Approximate values from a learned model for known or invented materials:

- ScB2 on a H-terminated diamond(001) substrate: ML-r2SCAN with HSE06 band edges (remark: this method failed a lab check) φBn 4.79 eV
- Sr4W3TeO16 [P2], (11-2) surface: ML-r2SCAN surface formation energy 0.66 J/m2